{"compound": "Li4RaCl6", "space_group": "Cmcm, orthorhombic", "method": "ML-r2SCAN+rVV10", "ΔE_f [eV per atom]": -2.33}
{"compound": "FeSb2Te4", "space_group": "Pnma, orthorhombic", "method": "ML-r²SCAN", "CBM effective mass [mₑ]": 0.75}